Surrogate-model predictions for materials that may not exist (not first-principles results).

ML-r2SCAN gives Al₂Cu₃InPdSc (space group P3m1) a states at Fermi level of 0.312 per eV per atom.

ML-r2SCAN gives Ca3Ag3Sb2As (space group P-62m) a states at Fermi level of 0.0100 per eV per atom.